Properties predicted by machine learning for materials that may not exist (not calculations):

We ran ML-r2SCAN on BaBe2(GdO3)2 (Fddd, orthorhombic) (remark: without LO-TO splitting) and found that its top optical phonon is 917 cm⁻¹.
We ran ML-r2SCAN+U on Ca2MgFeSi4O12 (C2, monoclinic) (remark: without LO-TO splitting) and found that its top optical phonon is 1042 cm⁻¹.